Surrogate-model predictions

1. low quartz (SiO₂), N atom occupying an O lattice site adjacent to interstitial Cu: ML-HSE (remark: shallow levels aren't counted) (+2/+1) charge transition level above the VBM 0.73 eV
2. bixbyite In2O3 (Ia-3), Cu on In's site next to interstitial C: ML-predicted HSE (remark: shallow levels aren't counted) (+2/0) charge transition level above the VBM 2.46 eV
3. rutile GeO₂ (P4₂/mnm), Mo atom occupying a Ge lattice site adjacent to a N atom occupying an O lattice site: estimated HSE (remark: shallow levels aren't counted) (+1/0) charge transition level above the VBM 3.06 eV
4. baddeleyite-type HfO₂, P atom occupying a Hf lattice site adjacent to a Si atom occupying a Hf lattice site: ML-HSE (remark: shallow levels aren't counted) (+2/+1) charge transition level above the VBM 0.61 eV
5. Si, interstitial Fe adjacent to interstitial Li: ML-predicted HSE (remark: shallow levels aren't counted) (+2/+1) charge transition level above the VBM 0.31 eV
6. HfZrO4 (Pc), Si on Hf's site next to interstitial O, an ordered alloy: estimated HSE (remark: shallow levels aren't counted) (−2/−3) charge transition level above the VBM 5.53 eV
7. α-Al₂O₃, Cl atom occupying an O lattice site adjacent to a Fe atom occupying an Al lattice site: estimated HSE (remark: shallow levels aren't counted) (−1/−2) charge transition level above the VBM 7.99 eV
8. 4H-SiC (P6₃mc), N atom occupying a Si lattice site adjacent to interstitial Na: estimated HSE (remark: shallow levels aren't counted) (+1/0) charge transition level above the VBM 1.68 eV
9. wurtzite AlN (P63mc), Cl on N's site next to Fe on Al's site: ML-predicted HSE (remark: shallow levels aren't counted) (+1/0) charge transition level above the VBM 5.13 eV
10. GaN, Br atom occupying a N lattice site adjacent to a P atom occupying a N lattice site: ML-estimated HSE (remark: shallow levels aren't counted) (+2/0) charge transition level above the VBM 2.87 eV
11. beta-Ga2O3 (C2/m), Be on Ga's site next to interstitial N: ML-estimated HSE (remark: shallow levels aren't counted) acceptor ionization energy (0/−1) 3.11 eV
12. fluorite CaF₂, Mn atom occupying a Ca lattice site adjacent to interstitial Cu: ML-HSE (remark: shallow levels aren't counted) (+4/+3) charge transition level above the VBM 0.96 eV
13. monoclinic InGaZnO₄ (P2/m), Ca atom occupying a Ga lattice site adjacent to a Na atom occupying a Ga lattice site, chemically ordered alloy: ML-predicted HSE (remark: shallow levels aren't counted) acceptor ionization energy (0/−1) 0.84 eV
14. ZnO, Zn vacancy adjacent to interstitial K: ML-estimated HSE (remark: shallow levels aren't counted) (+1/0) charge transition level above the VBM 0.17 eV
15. rutile SnO2 (P42/mnm), Ca on Sn's site next to Sc on Sn's site: ML-estimated HSE (remark: shallow levels aren't counted) (+1/0) charge transition level above the VBM 0.54 eV
16. zinc-blende Si₀.₅Ge₀.₅, Cu atom occupying a Si lattice site adjacent to a Na atom occupying a Si lattice site, chemically ordered alloy: ML-estimated HSE (remark: shallow levels aren't counted) (−2/−3) charge transition level above the VBM 0.92 eV